A fitted model's guesses for known or invented materials (not simulated directly):

| Crystal | Space group | Functional | Colour CIELAB (L*) |
|---|---|---|---|
| Co3CuB8Mo8 | Pm | ML-r²SCAN | 80.9 |
| Zr5Be8Zn12W30 | R-3m, no. 166 | ML-r²SCAN | 80.1 |
| Sc2Pt4GaAl | P4/mmm, no. 123 | ML-r²SCAN | 78.2 |
| MgHfRhZn | F-43m, no. 216 | ML-r²SCAN | 67.6 |
| MnZn3 | Pm-3m, no. 221 | ML-r²SCAN | 80.8 |
| Mn2FeNi9 | P4/mmm, no. 123 | ML-r²SCAN | 82.8 |
| Mg6Fe2Al | Immm | ML-r²SCAN | 85.4 |
| YSb2 | I4/mmm | ML-r²SCAN | 74.2 |
| RhPdGeCr | Pmmm, no. 47 | ML-r²SCAN | 79.1 |
| Mo6VRu | I4/mmm | ML-r²SCAN | 83.1 |
| Ca8TiNb | R32, no. 155 | ML-r²SCAN | 83.4 |
| La5Cd6In8BPd3 | P4/mmm | ML-r²SCAN | 81.4 |